Surrogate-model predictions

surrogate r2SCAN+rVV10 predicts that tetragonal calcium molybdate (101) covered by wurtz-kesterite Ag2ZnSiS4(010) has a work of separation of 0.59 J/m².